These notes report only estimates from a machine-learned model of what the named methods would give, not calculations or measurements. Some random noise has been added.

In this work, the relaxed work of adhesion for an overlayer of TiN(001) on Ti-ended 312 MAX-structured Ti$_3$AlC$_2$(0001) with a sheet density of 9.2e14 Mg atoms per cm² at the buried interface (remark: not checked against measurements) at the ML-predicted r2SCAN meta-GGA level is 1.28 J m-2.
Using ML-predicted HSE06 hybrid DFT, we find that the binding energy (positive if they attract) (between neutral defects) for the Si–Sc complex (Si<sub>O</sub>–Sc<sub>i</sub>) in fluorite CeO<sub>2</sub> is about 1.2 eV.
Modelling an overlayer of NiAl(110) on N-ended TaN(11$\bar{2}$1) (ε-TaN type) with Zr impurities at 7.1e14 cm⁻² at the buried interface (remark: this method has passed no lab check, and failed one on pairs that react) with ML-predicted r2SCAN+rVV10, one finds that the relaxed work of separation (cost per unit area of detaching the film, with the impurity on the more favourable face) is about 2.72 J m-2.
The association energy (positive if bound) for neutral defects that ML-predicted HSE06 hybrid DFT assigns to the Si-Cl pair (Si_{As}–Cl_{i}) in CuAu-type InGaAs2 (ordered arrangement of the alloy atoms) is 1.4 eV.
Density functional theory with ML-predicted r2SCAN meta-GGA puts the work of separation after relaxation for an interface holding N at a dose of 4.0e14 cm^-2 between Fe(110) and MnP-structured NiGe(210) (remark: not checked against measurements) at about 2.96 J m-2.
For the Sc_i–Ti_i center in diamond cubic silicon, the ML-predicted HSE06 hybrid DFT Eb (neutral defects, positive means attraction) is about 1.2 eV.
According to ML-predicted HSE06 hybrid DFT, the total complex binding energy (summed formation energies of the neutral constituents minus that of the neutral cluster) for a cluster of three Be and one Al substituted next to a vacancy in Ge equals 2.2 eV.
With ML-predicted r2SCAN meta-GGA, the energy of segregation (dopant at the optimal interface site minus dopant in the semiconductor) for a substitutional B atom placed at the a-Al$_{0.6}$Ti$_{0.4}$O$_{1.7}$-on-Si(001) interface (remark: an idealized interface; a learned potential made the glass) is about -0.6 eV.
For the work of adhesion (energy per area to part the interface into relaxed surfaces, leaving the impurity where the energy is lower) of Ta(110) on rock salt-structured ZrN(001) with 9.5e14 atoms/cm² of N between them (remark: this method has passed no lab check, and failed one on pairs that react), ML-predicted r2SCAN+rVV10 yields about 2.49 J m-2.
For a system consisting of Cl substituting for O next to Ti substituting for Cu in Cu₂O (copper(I) oxide) (Pn3̄m), the ML-predicted HSE06 hybrid DFT binding energy (positive if they attract) (between neutral defects) is about 0.3 eV.
ML-predicted HSE06 hybrid DFT | the magnesium–yttrium complex (Mg(Ge)–Y(Si)) in zinc blende Si0.5Ge0.5 (an ordered alloy) | binding energy (positive means attraction) for neutral pair from neutral constituents | 2.9 eV
